Ca3Ga2N4 in No. 15, N vacancy (VN), at the defect's most favorable μ limit by ML-r2SCAN with HSE06 band edges (remark: further charges may be stable) → formation energy with the Fermi level at midgap 1.55 eV
Ni2CuB2 (310) in No. 127 by ML-r²SCAN → specific surface energy 1.92 J/m²
P0.9Al0.1O2.4 in contact with ML WS2 by ML-r2SCAN with hybrid band edges (remark: a learned potential made the glass; this method failed a lab check) → conduction-band offset ΔEc (P0.9Al0.1O2.4 relative to WS2) 2.41 eV
GeIr(SCN)4 in No. 18 by ML-r²SCAN → CBM effective mass 7.9 m_0
InP/Cd0.9375Mg0.0625S0.875Te0.125 on GaAs(001) by ML-HSE06 with spin–orbit coupling (remark: this method failed a lab check) → valence band offset of InP with respect to Cd0.9375Mg0.0625S0.875Te0.125 0.53 eV
BaRbSF in No. 129 by ML-HSE06 → ε_inf 3.16
Al in Fm-3m, dilute Sr solute by ML-r²SCAN → solution energy relative to the elemental solute 1.71 eV
Zr5TiO12 in Pc by an ML model of an optimally tuned hybrid with spin-orbit coupling → predicted bandgap 5.18 eV
BaZn2O3 (001) in No. 63 by ML-r²SCAN → VBM depth below vacuum 4.41 eV
RuIn2Sn in P42/mnm by ML-r²SCAN → modulus of rigidity (G) 45.5 GPa
P10MnSe7 in No. 12 by ML-HSE06 → predicted bandgap 1.70 eV
AuOF in No. 148, S dopant on a F site (SF) by ML-DD-RSH-CAM (remark: further charges may be stable) → donor level (+1/0) above Ev 2.12 eV
β-AlGaO3/β-Al0.75Ga1.25O3 on β-AlIn0.25Ga0.75O3(−201) by an ML model of a dielectric-dependent hybrid with spin–orbit coupling (remark: this method failed a lab check) → conduction band offset of β-Al0.75Ga1.25O3 with respect to β-AlGaO3 -0.25 eV
Ag2Sb2S6 in No. 12 by ML-r²SCAN → heat of formation -0.12 eV atom⁻¹
tetragonal La2O2Te(101)/trigonal CaI2(0001) by ML-r2SCAN+rVV10 with HSE06 band edges → valence band offset of La2O2Te with respect to CaI2 3.49 eV
crystalline Ru3Nb electrode on ZrO2 by ML-r²SCAN (remark: a learned potential made the glass; this method failed a lab check) → metal gate effective work function 4.20 eV
CsRbTe3RuO12 in No. 2 by ML-r²SCAN → heat of formation -1.25 eV atom⁻¹
Ba3MnNpS6 in R-3c by ML-r2SCAN and r2SCAN+rVV10 → static εr 15.0
BaCaAu in No. 139 by ML-GGA-PBEsol → bulk modulus K 25.6 GPa
AgAlSiSe4 in No. 82 by ML-r²SCAN → optical dielectric constant calculated with r2SCAN 6.10
YNi3 on a Ge(110) substrate by ML-r²SCAN → specific interfacial energy -0.34 J/m²
Ca5V3O12Cl in No. 176 by ML-r²SCAN → modulus of rigidity (G) 34.5 GPa
In0.0625Ga0.9375As0.75Sb0.25/In0.1875Al0.3125Ga0.5As on GaAs(001) by ML-HSE06 with spin–orbit coupling (remark: this method failed a lab check) → conduction band offset of In0.1875Al0.3125Ga0.5As with respect to In0.0625Ga0.9375As0.75Sb0.25 0.16 eV
Tl3Sr2US6 (11-1) in No. 12 by an ML model of the study of adsorption in HSE06+D4 (starting from r2SCAN's structures) → CO adsorption energy (HSE06+D4) -0.35 eV
Rh3AuAl4 in P4/mmm by ML-r²SCAN → plasma frequency 5.18 eV
Nb4Co5Bi5 in I-4 by ML-r²SCAN → hole effective mass mp* 2.21 m_0
SrCa2Hf6Ge9 in P-3m1, (10-14) surface by ML-r²SCAN → specific surface energy 1.07 J/m²
amorphous Si0.63Y0.37O1.28N0.36 by an ML model of a learned potential → mass density 3.63 g/cm³
Zr6CeIn5 in No. 65 by ML-r²SCAN → plasma frequency 2.77 eV
MgSb2Se4 in No. 62 by ML-r²SCAN → predicted bandgap 1.22 eV
NaLi3PuFeO8 in No. 121 by ML-r²SCAN → CBM effective mass 4.2 m_0
RbLaTe2O8 in C2/c, temperature: 300 by ML-r²SCAN → isotopically pure average lattice thermal conductivity at 300 K (r2SCAN, BTE) 2.45 W/m-K